Estimates, from a fitted model

Columns: ML-estimated heat conductivity [W/(m K)]; ML-estimated θ_D [kelvin]
GaAs2: 5.4 280
Ba0.8Sr0.2F2: 3.1 300
Ge3Pd3Sb4: 10 250
Cd4Ge3S10: 1.5 240
Cr9Eu2As3S20: 1.6 320
Cd2EuN2F: 4.0 300
AsScYb: 3.0 280
WN0.564O0.376: 19 370